| Compound | Space group | Case | Theory | Remark | Result |
|---|---|---|---|---|---|
| ScSb | #63 | (010) slab | an ML model of the study of adsorption in HSE06+D4 (starting from r2SCAN's structures) | - | N adsorption energy (HSE06+D4) 0.1 eV |
| CdZn3O4 | P-43m | - | ML-r2SCAN+rVV10 | - | directionally averaged lattice thermal conductivity κl at 300 K for a monoisotopic composition (Peierls–Boltzmann equation, r2SCAN) 17 W m-1 K-1 |
| AgLaGeTe3 | #11 | (110) slab, from the bulk band edges | ML-r2SCAN meta-GGA | - | valence band maximum below the vacuum level 4.9 eV |
| AlGaCo4Sc2 | #160 | - | ML-r2SCAN meta-GGA | - | E_form -0.3 eV/atom |
| amorphous SiO2/HfO2 with a mixed-oxide dipole layer (75% Dy, 25% Bi) | - | - | ML-r2SCAN meta-GGA | a learned potential made the glass; this method failed a lab check; the HfO2 is largely crystalline | threshold-voltage change (ΔVTH) -0.52 V |
| CaPtW | #10 | - | ML-r2SCAN meta-GGA | - | shear modulus 50 GPa |
| Hf15B4N8 | #160 | (0001) slab | ML-DFT (PBEsol) | - | work function φ 4.6 eV |
| Ga5PdLa3O14 | #150 | at 300 kelvin | ML-r2SCAN meta-GGA | - | isotopically pure lattice thermal conductivity 1.1 W m-1 K-1 |
| non-crystalline Ge49As30Se21 | - | - | ML-r2SCAN+rVV10 | a learned potential made the glass | elastic modulus (E) 45 GPa |
| amorphous Ta76Nb13Ge11 oxide | - | - | ML-r2SCAN+rVV10 | a learned potential made the glass | elastic modulus (E) 86 GPa |
| RhInBr6 | #5 | - | ML-r2SCAN+rVV10 | - | electron effective mass 2.2 m_e |
| CuMg5O6 | #12 | Li_i, at the chemical potential limit most favorable to the defect | ML-r2SCAN with HSE06 band edges | further charges may be stable | E_form (EF at midgap) 2.4 eV |